## V6CrAl2 in P-3m1, (0001) surface
ML-DFT (r2SCAN) results
work function: 4.0 eV

## (100)-oriented Pd2Sc3Li surface in #227
ML-DFT (r2SCAN) results
work function: 3.2 eV

## (10-1)-oriented InAg2Ba8 surface in #12
ML-DFT (r2SCAN) results
work function: 2.3 eV

## (110)-oriented In2SbTe surface in #123
ML-DFT (r2SCAN) results
work function: 4.4 eV